Properties predicted by machine learning for possibly hypothetical materials (not first-principles results):

ML-r2SCAN run on BaAg6Zn2 (space group No. 123) finished: formation energy = -0.10 eV per atom